Machine-learning estimates, not calculations

With ML-estimated HSE06, we obtain for Ag on the Hf site complexed with Na on the Hf site in ordered Hf0.5Zr0.5O2 (space group #7) (long-range-ordered alloy) (remark: shallow levels aren't counted) a transition level above valence band (0/-1) of 0.89 eV.

With surrogate HSE06, we obtain for Li on the Al site complexed with Sn on the Al site in AlN a binding energy (positive if they attract) (Li_Al(-1) + Sn_Al(+1) → Li_Al–Sn_Al(0)) of 0.74 eV.

Calculations on In on Zr's site next to interstitial Li in monoclinic ZrO2 (space group P21/c) with surrogate HSE06 (remark: shallow levels aren't counted) yield a transition level above valence band (0/-2) of 5.18 eV.

With ML-predicted HSE06, we obtain for Ba on the Si site complexed with C on the Si site in 4H-SiC (space group #186) a binding energy (positive if they attract) (between neutral defects) of 1.4 eV.

With estimated HSE06, we obtain for Fe on Hf's site next to interstitial Cu in HfO2 (space group Pca21) a binding energy (positive if they attract) (Fe_Hf(0) + Cu_i(+2) → Fe_Hf–Cu_i(+2)) of 0.6 eV.

With surrogate HSE06, we obtain for C on Ga's site next to interstitial Ni in wurtzite GaN (space group P63mc) (remark: shallow levels aren't counted) a transition level below conduction band (+2/+1) of 1.97 eV.

With surrogate HSE06, we obtain for Mn on the Si site complexed with the O interstitial in beta-Si3N4 (remark: shallow levels aren't counted) a transition level above valence band (-3/-4) of 4.31 eV.

Calculations on C on the O site complexed with In on the Zn site in ZnO with ML-estimated HSE06 (remark: shallow levels aren't counted) yield a transition level above valence band (+3/+1) of 0.3 eV.

With ML-HSE06, we obtain for Bi on Si's site next to interstitial Cl in diamond cubic Si (space group Fd-3m) (remark: shallow levels aren't counted) a transition level above valence band (+2/0) of 0.61 eV.

With ML-predicted HSE06, we obtain for Ti on the In site complexed with the Mn interstitial in InGaZnO4 (space group #10) (long-range-ordered alloy) (remark: shallow levels aren't counted) a transition level below conduction band (+5/+4) of 2.71 eV.

With ML-HSE06, we obtain for B on Al's site next to Zr on Al's site in alpha-Al2O3 (space group R-3c) a binding energy (positive if they attract) (B_Al(+1) + Zr_Al(+1) → B_Al–Zr_Al(+2)) of 0.15 eV.

Calculations on B on the In site complexed with Cd on the In site in InP with ML-predicted HSE06 yield a binding energy (positive if they attract) (B_In(0) + Cd_In(-1) → B_In–Cd_In(-1)) of 0.04 eV.

With ML-predicted HSE06, we obtain for Cl migration by the interstitial mechanism in Ge (space group Fd-3m) (diamond-cubic, charge -1) a migration barrier of 1.31 eV.

With ML-HSE06, we obtain for Be on C's site next to interstitial F in C (space group Fd-3m) a binding energy (positive if they attract) (Be_C(-2) + F_i(-1) → Be_C–F_i(-3)) of -1.86 eV.

With ML-estimated HSE06, we obtain for W on the B site complexed with Y on the B site in h-BN (remark: shallow levels aren't counted) a transition level above valence band (+1/0) of 3.66 eV.

Calculations on As on the O site complexed with P on the O site in wurtzite BeO with ML-predicted HSE06 (remark: shallow levels aren't counted) yield a transition level above valence band (+3/+2) of 0.85 eV.

Calculations on C on P's site next to Cu on Ga's site in zinc-blende GaP (space group F-43m) with surrogate HSE06 yield a binding energy (positive if they attract) (between neutral defects) of 0.12 eV.

With ML-estimated HSE06, we obtain for diffusion of interstitial Ru in ZnSe (charge state +1) a migration barrier of 0.69 eV.

Calculations on C on the O site complexed with Cd on the Ga site in monoclinic Ga2O3 with ML-predicted HSE06 yield a binding energy (positive if they attract) (between neutral defects) of 1.77 eV.

Calculations on Be on Si's site next to interstitial Li in alpha-quartz SiO2 (space group P3221) with surrogate HSE06 (remark: shallow levels aren't counted) yield a transition level above valence band (+1/0) of 0.83 eV.

Calculations on K on the In site complexed with Se on the O site in cubic In2O3 with estimated HSE06 yield a binding energy (positive if they attract) (Fermi level at mid-gap) of 2.96 eV.

Calculations on Br on the O site complexed with Si on the Sn site in tetragonal SnO with estimated HSE06 yield a binding energy (positive if they attract) (between neutral defects) of 0.17 eV.

Calculations on Ta on the Sn site complexed with the Sn self-interstitial in tetragonal rutile SnO2 with ML-predicted HSE06 (remark: shallow levels aren't counted) yield a transition level above valence band (+5/+3) of 1.56 eV.

Calculations on Al on Hf's site next to interstitial Be in HfSiO4 (space group I41/amd) with ML-estimated HSE06 yield a binding energy (positive if they attract) (Fermi level at the valence band's top) of 0.75 eV.